Surrogate-model predictions

* diamond-cubic Ge, Ti hopping between interstitial positions, +3 charge state: ML-HSE06 hybrid DFT migration barrier 1.21 eV
* monoclinic O2Zr, Sc hopping between interstitial positions, +1 charge state: ML-r2SCAN meta-GGA migration barrier 2.27 eV
* La2O3 (P-3m1), Se migration by the vacancy mechanism, hexagonal, on O's site, paired with a vacancy of O, charge +2: ML-estimated r2SCAN meta-GGA migration barrier 1.83 eV
* zinc blende GaP, C hopping between interstitial positions, -2 charge state: ML-r2SCAN meta-GGA migration barrier 1.14 eV